Task: estimate the ML-DFT (r2SCAN) result for ThFe2Ge2 (P2/m).
Answer: λ × ρ_0 31.8 ×10⁻¹⁶ Ω m²

Q: What does ML-r2SCAN, against HSE06's band edges give for Cr_{Ga} in gallium(III) nitride (P6_3mc)?
A: The deepest defect level measured from the nearest band edge is 1.01 eV.